Task: estimate the ML-r2SCAN result for the (010) LuMoO4 surface (space group P2/c, no. 13) (from the bulk band edges).
Answer: ionization energy 5.68 eV

Q: What does ML-r2SCAN+U give for the (100) surface of VO(PO4) (space group Pna21) (from the bulk band edges)?
A: The ionization energy is 9.12 eV.